{"compound": "C12H17NO3S(212) slab", "space_group": "P-1", "method": "ML-r2SCAN+rVV10", "surface energy per unit area [J m⁻²]": 0.1}
{"compound": "V6TcRh", "space_group": "I4/mmm", "method": "ML-DFT-r2SCAN", "bare plasma frequency ωpl [eV]": 4.7}
{"compound": "bilayer Sb4Te3Se3", "method": "ML-r2SCAN+rVV10", "remark": "this method failed a lab check", "ideal work of separation [J m⁻²]": 0.31}
{"compound": "K6SeS2", "space_group": "P4/mbm", "method": "ML-DFT-r2SCAN", "hole effective mass [mₑ]": 8}